Machine-learning estimates, not calculations

Task: estimate the estimated r2SCAN+rVV10 result for hexagonal Mg(0001) on a WC-type ZrTe(10$\bar{1}$0) substrate.
Answer: work of separation 0.7 J/m²

Task: estimate the estimated r2SCAN+rVV10 result for hexagonal ZnS(0001)A [4H polytype] on an orthorhombic La$_{3}$TaO$_{7}$(110) substrate.
Answer: work of separation 1.5 J/m²

Q: What does estimated r2SCAN+rVV10 give for hexagonal GaN(10$\bar{1}$0) on a half-Heusler YPtSb(110) substrate?
A: The work of separation is 1.4 J/m².

Q: What does estimated r2SCAN+rVV10 give for D022 NbGa$_{3}$(101) on an orthorhombic ScGe(001) substrate?
A: The work of separation is 2.2 J/m².

Q: What does estimated r2SCAN+rVV10 give for P6322 Ni3N(10-11) on Pm-3m ScAl3(100)?
A: The work of separation is 4.7 J/m².

Task: estimate the estimated r2SCAN+rVV10 result for Fd-3m ScNi2(111) on P63/mmc NbSe2(0001).
Answer: work of separation 2.3 J/m²

Q: What does estimated r2SCAN+rVV10 give for Be(0001) on Ni2B(112) (CuAl2 structure) (remark: this method has passed no lab check, and failed one on pairs that react)?
A: The work of separation is 3.9 J/m².

Task: estimate the estimated r2SCAN+rVV10 result for rhombohedral Ni$_{3}$C(11$\bar{2}$3) on an α-Pa(110) substrate.
Answer: work of separation 4.5 J/m²